Machine-learning estimates, not calculations

formula; theory; remark; work of separation [J/m²]
PdSb2(111)/hexagonal BN(0001) interface; ML-estimated r²SCAN+rVV10; this method failed a lab check: work of separation; 0.37
TaMoN(001)/YSi(010) interface; ML-estimated r²SCAN+rVV10; -; 1.71
Lu(0001)/SrF2(111) interface; ML-estimated r²SCAN+rVV10; this method failed a lab check: work of separation; 0.86
TiAl3(001)/Sr4As2O(001) interface; ML-estimated r²SCAN+rVV10; this method failed a lab check: work of separation; 1.03
NiSi2(111)/Rb2Se3(110) interface; ML-estimated r²SCAN+rVV10; this method failed a lab check: work of separation; 0.6
TbMg(111)/LaZn(110) interface; ML-estimated r²SCAN+rVV10; -; 1.88
CuAl2(211)/Au(110) interface; ML-estimated r²SCAN+rVV10; -; 2.82
film of Pd(001) on Ru-terminated RuSi(111); ML-estimated r²SCAN+rVV10; this method has passed no lab check, and failed one on pairs that react; 3.62